Estimated by a model fitted to DFT

{"compound": "β-Si3N4", "system": "Pd_i diffusion, singly positive", "method": "ML-estimated r²SCAN", "migration barrier [eV]": 0.35}